# Machine-learning estimates for real and hypothetical materials

ML-r2SCAN meta-GGA predicts that NaPtGe₃ (space group I4mm) (remark: without LO-TO splitting) has a highest zone-center phonon of 229 cm⁻¹.
ML-r2SCAN meta-GGA predicts that LaZnFe₂O₆ (space group Pm) (remark: without LO-TO splitting) has a highest zone-center phonon of 615 cm⁻¹.
ML-r²SCAN+rVV10 gives AgSb₅Se₄S₄ (space group P4̄2m) (remark: without LO-TO splitting) a highest zone-center phonon of 296 cm⁻¹.
ML-r²SCAN+rVV10 gives Cs₂NaP (space group P6₃/mmc) (remark: without LO-TO splitting) a highest zone-center phonon of 206 cm⁻¹.